# Learned estimates of DFT results for known or invented materials

formula; space group; functional; D_calc [g/cm^3]
La2RhMgW2O2; P-4m2; ML-DFT-r2SCAN; 9.6